At the ML-DD-RSH-CAM level, a missing O atom (Va_O) in LaV₂O₉Br in Pbcm, #57 (remark: further charges may be stable) shows a charge-state transition level (+1/0) referenced to the VBM of 2.42 eV.
According to ML-HSE06 with spin–orbit coupling, Al0.375Ga0.625As0.8125Sb0.1875/In0.5Al0.5As0.6875Sb0.3125 on In0.4375Al0.5625P(001) (remark: this method failed a lab check) has a conduction band lineup (In₀.₅Al₀.₅As₀.₆₈₇₅Sb₀.₃₁₂₅ measured from Al₀.₃₇₅Ga₀.₆₂₅As₀.₈₁₂₅Sb₀.₁₈₇₅) of -0.28 eV.
According to ML-r2SCAN, Pt with Hg in solid solution (700 K) has a free energy change per solute atom on segregation from the bulk to grain boundaries of -0.33 eV.
At the ML-r2SCAN with HSE06 band edges level, zinc telluride (001) contacted by Pd₃Sn (remark: this method failed a lab check) shows an n-type Schottky barrier height of 1.26 eV.
According to ML-r2SCAN with HSE06 band edges, gallium nitride (0001̄) contacted by trichromium silicide (remark: this method failed a lab check) has an n-type Schottky barrier height of 0.61 eV.
According to ML-r2SCAN, a Pd₄Mn(010) slab in Cmmm, #65 has a work function of 4.89 eV.
At the ML-r2SCAN level, a Sn₄Ti₄Cs(210) slab in I4/m, #87 shows a work function of 3.64 eV.
At the ML-r2SCAN level, Sc2CoP in P21/m shows a ΔEf of -0.93 eV per atom.
At the ML-r2SCAN level, glassy Si–Sr–Y–O (27.5 at.% Si, 3.9 at.% Sr, 3.9 at.% Y and 64.7 at.% O) (remark: a learned potential made the glass) shows an ε(0) of 6.17.
At the ML-r2SCAN+rVV10 level, a Zn₂Mg₂LaSbSe₈(100) slab in Imma, #74 shows a γ_surf of 0.47 J m-2.
According to ML-r2SCAN, Pt3ZnRe in R-3m has a room-temperature resistivity of 30.4 μΩ cm.
At the ML-r2SCAN level, Ca3AuN3 in Cmcm shows an effective mass of electrons of 0.73 m_e.